Values estimated by a neural network.

[ML-r2SCAN] Ba2Ru2Si2B (space group C2/m, no. 12): bare Drude plasma energy = 2.75 eV
[ML-r2SCAN] CaRuZn (space group Imma): bare Drude plasma energy = 4.48 eV
[ML-r2SCAN] actinium scandium chromium oxide (AcScCrO6) (space group P312, no. 149): volumetric mass density = 5.67 g/cm³
[ML-r2SCAN] CaGa2As2O7 (space group R32, no. 155): ΔE(VB1–VB2) = 0.107 eV
[ML-r2SCAN+rVV10 shifted to the HSE06 gap] Pt2GaSe5F (space group P-1, no. 2): birefringence (λ = 589 nm) = 1.32
[ML-r2SCAN] Nb2CaSi2 (space group C2/m): imaginary dielectric function ε2 (interband only) at 0.5 eV = 38.4
[ML-r2SCAN] Y9Zr6Si9Ge6Pd5 (space group Pnma): E_coh = 5.50 eV atom⁻¹
[ML-r2SCAN] intermetallic Mn4Ir3Nb (space group P4/mmm, no. 123): total magnetic moment per atom = 0.002 μB/atom